| Formula | Space group | Case | Functional | Result |
|---|---|---|---|---|
| Cu5In2Al3O10 | #107 | - | ML-r²SCAN | vibrational contribution to the free energy at 298 K 38 meV/atom |
| Rb2BrBiF8 | #71 | - | ML-r²SCAN | energy spacing of the two uppermost valence bands 0.53 eV |
| Y3Pt2Ga9 | #71 | - | ML-r²SCAN | transverse elastic wave velocity v_t 2.7 km s⁻¹ |
| ZrTi2Co3 | P4/mmm | - | ML-r²SCAN | degree of spin polarisation at the Fermi energy 57 % |
| BaMgB2O5 | #5 | - | ML-r2SCAN shifted to the HSE06 gap | direct absorption edge (α = 1 μm⁻¹) 6.8 eV |
| B2OS2 | #129 | - | ML-r2SCAN+rVV10 shifted to the HSE06 gap | predicted offset of the absorption onset above the band gap 0.79 eV |
| KH (110) (Fm-3m)/Pt2Si (100) (I4/mmm) interface | - | - | ML-r2SCAN+rVV10 | closest atomic contact across the interface 1.6 angstrom |
| Y5Al2Fe2S2N4 | #115 | - | ML-r²SCAN | imaginary part of the dielectric constant due to interband transitions at 5 eV 5.9 |
| TiSnSi2O7 | #5 | - | ML-HSE | R (below E_g) 0.12 |
| BaBe2Ge2O7 | #31 | - | ML-r²SCAN | electron–LO-phonon coupling constant α_e 2.5 |
| MgAl3SiP5 | #4 | 300 K | ML-r2SCAN+rVV10 | heat-capacity-weighted anharmonic linewidth (% of frequency) 0.4 |
| TiNbZn6 | #123 | - | ML-r²SCAN | elastic constant C11 186 GPa |